These calculated values have been blurred a little, so none is exact

We ran approximate HSE06 on the P-P pair (P_Te–P_Te) in CdTe (remark: a lower state of P_Te–P_Te(+1) may be missing; the host may rearrange around P_Te(+1)) and found that its binding energy (positive if they attract) (P_Te(-1) + P_Te(+1) + h⁺ → P_Te–P_Te(+1)) is 1.12 eV.
We ran approximate HSE06 on the Mg-C pair (Mg_C–Cᵢ) in cubic diamond (C) (remark: Mg_C–C_i(+2) has rearranged away from the named sites) and found that its binding energy (positive if they attract) (Fermi level at the valence band's top) is 8 eV.
We ran approximate HSE06 on the Ca-Zr pair (Ca_Al–Zr_Al) in AlN and found that its binding energy (positive if they attract) (Ca_Al(-1) + Zr_Al(+1) → Ca_Al–Zr_Al(0)) is 0.25 eV.
When N on O's site next to N on O's site in hexagonal La2O3 [P-3m1] is calculated with approximate HSE06 (remark: N_O–N_O(+4) may not be converged; a level of N_O–N_O may be missing), the transition level above valence band (+4/+3) is 1.84 eV.